Rough figures, taken from calculations and perturbed at random

hafnon, HfSiO4, nearest-neighbor pair of an O vacancy and a vacancy on the O site; approximate HSE06; E_C − ε(+4/+2) 3.88 eV
baddeleyite-type HfO2, first-neighbour pair formed by substitutional S on the O site and the O monovacancy; approximate HSE06 (remark: a level of S_O–v_O may be missing); charge transition level (+2/+1) below the conduction band minimum 1.59 eV
bulk 2H-MoS2, Se_S-V_S pair; approximate HSE06 (remark: Se_S–v_S(-1) has its parts in two layers); 0/-1 thermodynamic level below the CBM 1.09 eV
wurtzite ZnO, silver on the zinc site paired with magnesium at a zinc site; approximate HSE06; energy of the 0/-1 transition below the conduction band bottom 1.54 eV
4H-SiC (P63mc), C on Si's site next to Mg on Si's site; approximate HSE06; depth of the -1/-2 level below the CBM 1.5 eV